# Learned estimates of DFT results for materials that may not exist (not first-principles results)

ML-r2SCAN+rVV10 run on amorphous Ge47W48Mg5 (remark: a learned potential made the glass) finished: elastic modulus (E) = 129 GPa
ML-r2SCAN+rVV10 run on a-Al₀.₇₁Y₀.₁₃Mg₀.₀₉Ca₀.₀₇O₁.₃₁₆N₀.₀₆₉ (remark: a learned potential made the glass) finished: elastic modulus (E) = 132 GPa
ML-r2SCAN+rVV10 run on amorphous 51SiO₂-35MgO-10ZnO-4BaO (mol%) (remark: a learned potential made the glass) finished: elastic modulus (E) = 84 GPa
ML-r2SCAN+rVV10 run on amorphous 59TiO₂-41WO₃ (mol%) (remark: a learned potential made the glass) finished: elastic modulus (E) = 65 GPa